{"formula": "NbSn4Rh", "sg": "F-43m, No. 216", "xc": "ML-DFT (r2SCAN)", "plasma frequency ωp [eV]": 2.71}
{"formula": "YRh/4H-SiC(0001) stack", "xc": "ML-r2SCAN with HSE06 band edges", "remark": "this method failed a lab check", "n-type SBH [eV]": 1.33}
{"formula": "AlGe3N5", "sg": "Pna2_1, No. 33", "case": "(210) surface", "xc": "ML-DFT (r2SCAN)", "IP [eV]": 5.67}
{"formula": "amorphous phosphorus-selenium-sulfur (16 at.% P, 66 at.% Se and 18 at.% S)", "xc": "ML-r2SCAN+rVV10", "remark": "a learned potential made the glass", "modulus of elasticity [GPa]": 12.0}
{"formula": "Ca2CdBiP", "sg": "Cmc2_1, No. 36", "xc": "ML-r2SCAN+rVV10", "hole effective mass [m0]": 0.297}
{"formula": "Hg8As9", "sg": "P2/m", "xc": "ML-r2SCAN+rVV10", "remark": "without LO-TO splitting", "highest optical phonon frequency at Γ [1/cm]": 257}
{"formula": "Y4HoCo2Cu2Ge8", "sg": "I-42m, No. 121", "xc": "ML-DFT (r2SCAN)", "remark": "4f levels left out", "predicted bandgap [eV]": 0.00}
{"formula": "Sr2MgMoO6", "sg": "I4/m", "case": "(001) surface, from the bulk band edges", "xc": "ML-hybrid DFT (HSE06)", "IP [eV]": 5.63}